Estimates for ideal, clean interfaces

Ba5Sb4(100) (Cmce) on MgO(100) (Fm-3m) by ML-predicted r²SCAN+rVV10 => ideal work of separation (W_sep) 0.43 J m-2
P4/mmm FePt(101) on I4/m Ti5Te4(100) by ML-predicted r²SCAN+rVV10 => ideal work of separation (W_sep) 1.31 J m-2
Pb(111) (Fm-3m) on PbTiO3(210) (P4mm) by ML-predicted r²SCAN+rVV10 (remark: this method failed a lab check: work of separation) => ideal work of separation (W_sep) 0.76 J m-2
NbO(100) (Pm-3m) on Hf2Ge(211) (I4/mcm) by ML-predicted r²SCAN+rVV10 => ideal work of separation (W_sep) 2.96 J m-2
Im-3m Li(110) on Pnma BaCeO3(010) by ML-predicted r²SCAN+rVV10 (remark: this method failed a lab check: work of separation) => ideal work of separation (W_sep) 1.41 J m-2
Ir3Ge7(110) (Im-3m) on BaGeF6(01-12) (R-3m) by ML-predicted r²SCAN+rVV10 (remark: this method failed a lab check: work of separation) => ideal work of separation (W_sep) 0.57 J m-2
Pt(001) on an IrSi(011) (MnP type) substrate by ML-predicted r²SCAN+rVV10 (remark: this method has passed no lab check, and failed one on pairs that react) => separation work 3.98 J m-2
Zr5Si3(0001) (P63/mcm) on Nd(0001) (P63/mmc) by ML-predicted r²SCAN+rVV10 => ideal work of separation (W_sep) 2.56 J m-2
V2O5(001) (P21/m) on CaH2(001) (Pnma) by ML-predicted r²SCAN+rVV10 => ideal work of separation (W_sep) 0.88 J m-2
Ce(111) on a Li2O(111) (antifluorite type) substrate by ML-predicted r²SCAN+rVV10 (remark: this method failed a lab check: a work of adhesion's change between two substrates) => separation work 0.68 J m-2
Pd(111) on a GaPO4(01−12) (berlinite type) substrate by ML-predicted r²SCAN+rVV10 (remark: this method failed a lab check: a work of adhesion's change between two substrates) => separation work 1.01 J m-2
MgIn2S4(100) (Fd-3m) on Cu2HgGeS4(001) (I-42m) by ML-predicted r²SCAN+rVV10 => ideal work of separation (W_sep) 0.46 J m-2
NbB(010) (Cmcm) on Sr3SiO(010) (Pnma) by ML-predicted r²SCAN+rVV10 (remark: this method failed a lab check: work of separation) => ideal work of separation (W_sep) 1.48 J m-2
PrMg(110) (Pm-3m) on WN(10-10) (P-6m2) by ML-predicted r²SCAN+rVV10 => ideal work of separation (W_sep) 2.76 J m-2
TiN(001) on a HfC(110) (rock salt type) substrate by ML-predicted r²SCAN+rVV10 (remark: this method has passed no lab check, and failed one on pairs that react) => separation work 2.88 J m-2
Nb5Se4(110) (I4/m) on AlO2H(100) (Pnma) by ML-predicted r²SCAN+rVV10 (remark: this method failed a lab check: work of separation) => ideal work of separation (W_sep) 0.42 J m-2